Estimates, from a fitted model

Columns: ML-estimated band gap [electronvolts]; ML-estimated thermal conductivity λ [W/(cm K)]; ML-estimated mean atomic volume [Å³]
NaGa4Si2O12 | 5.60 0.037 11.52
EuScAgS3 (space group Cmcm, No. 63) | 1.73 0.011 21.0
Tl4TeS5 | 1.40 0.0044 26.9
PrHo3S5.99Se0.01 | 2.28 0.014 22.9
Sr7.6067Ba0.4003Ge2.043Bi7.949Se24 | 0.73 0.0045 28.6
MnAsSe3 | 1.58 0.034 23.8
BaCu2Sn0.97Ge0.03Se4 | 1.62 0.0078 26.4
Sr2.7Zn0.3GeO | 0.88 0.009 24.9
Tb4GaSbS2.7Se6.3 | 1.62 0.0066 23.9
GeSbTe3 | 0.43 0.0069 31.3
B0.9Al0.1P | 2.08 1.1 12.64
La0.33Ce0.67Zn3P3 | 0.43 0.025 20.0
Cu0.5998Ag0.0452Ga0.615Ge0.38S2 (space group I-42d, No. 122) | 2.37 0.017 19.77
K0.8Ag0.2EuS2 | 1.59 0.015 25.9
Ta4NiO11 | 3.69 0.034 11.38
CuSiH1.9Li0.1O4 | 3.79 0.039 9.69
Ba6BClO7 | 4.12 0.011 20.8
CaBiBrO2 | 3.45 0.015 20.1
Bi1.6Cr0.4Se3 | 0.28 0.0068 26.6
Al0.22Ga0.78Sb | 0.95 0.14 28.5
K3.97Na0.03HgSb2 | 1.22 0.009 43.1
ZrTiS6 | 1.39 0.035 19.28
MnGe(OH)6 | 4.11 0.022 8.62
RbLaTe0.02S1.98 (space group R-3m) | 3.73 0.019 30.6